InP/In0.5625Al0.125Ga0.3125As on GaSb(001) was studied in ML-HSE06 with spin–orbit coupling (remark: this method failed a lab check), where its conduction band discontinuity ΔE$_{c}$ (positive if higher in In$_{0.5625}$Al$_{0.125}$Ga$_{0.3125}$As) equals -0.27 eV. Within ML-HSE06 with spin–orbit coupling, the In$_{0.5}$Ga$_{0.5}$As$_{0.9375}$P$_{0.0625}$/AlAsP (6.25% P) heterojunction, (001) orientation, at the in-plane lattice constant of In$_{0.3125}$Al$_{0.6875}$P (remark: this method failed a lab check) is found to have a conduction band discontinuity ΔE$_{c}$ (positive if higher in AlAs$_{0.9375}$P$_{0.0625}$) of 0.31 eV. Within ML-HSE06 with spin–orbit coupling, the InAlAs (62.5% In)/InP heterojunction, (001) orientation, at the in-plane lattice constant of AlP$_{0.25}$Sb$_{0.75}$ (remark: this method failed a lab check) is found to have a conduction band discontinuity ΔE$_{c}$ (positive if higher in InP) of -0.03 eV. the AlP/InAsP (37.5% P) heterojunction, (001) orientation, at the in-plane lattice constant of Al$_{0.9375}$Ga$_{0.0625}$As$_{0.375}$P$_{0.625}$ was studied in ML-HSE06 with spin–orbit coupling (remark: this method failed a lab check), where its conduction band discontinuity ΔE$_{c}$ (positive if higher in InAs$_{0.625}$P$_{0.375}$) equals -0.17 eV.